Learned estimates of DFT results for possibly hypothetical materials (not simulated directly).

[ML-r²SCAN] tetragonal Sr2Ir2LiSi (P4mm, no. 99): Drude plasma frequency = 2.88 eV
[ML-HSE06] orthorhombic CsInTe(013) (Pnma, no. 62), from the bulk band edges: ionisation energy = 3.58 eV
[ML-r²SCAN] tetragonal SnNb2N(001) (P4/nmm, no. 129): electron work function = 4.66 eV
[ML-r²SCAN+rVV10 with HSE06 band edges] SrTl(100) contact to Gd2O3(110) (remark: this method failed a lab check; 4f levels left out): φ_Bn = 1.30 eV
[ML-r²SCAN+rVV10] R-3c AlF3(10-11) on Pnna BiNbO4(010) (remark: this method failed a lab check): interfacial work of separation = 0.33 J m-2
[ML-r²SCAN] tetragonal La4ZnCo3Ni8 (P4/mmm, no. 123): estimated VBM–CBM gap = 0.00 eV
[ML-r²SCAN] a-HfO2/Mg3Ta interface (remark: a learned potential made the glass; this method failed a lab check): EWF = 3.28 eV
[ML-r²SCAN] trigonal Ba2YSbO6 (P-3, no. 147): hole eff. mass = 3.03 m_e
[ML-HSE06] Mn2InGaF10 (R3): high-frequency relative permittivity = 2.17
[ML-r²SCAN+rVV10] C12H30Cl3NiN6 (R-3): conduction-band effective mass = 27.2 m_e
[ML-HSE06] trigonal Ce2MoS2O11 (P3m1, no. 156): high-frequency relative permittivity = 3.24
[an ML model of a learned potential] Al0.47Sc0.31Si0.22O1.61 glass: volumetric mass density = 3.02 g cm⁻³